Estimated by a model fitted to DFT

monoclinic HfO2 (P21/c), As-on-Hf substitution paired with a single H interstitial at nearest-neighbour distance by ML-estimated HSE06 → reaction energy gain for As_Hf(-3) + H_i(-1) → As_Hf–H_i(-4) 0.07 eV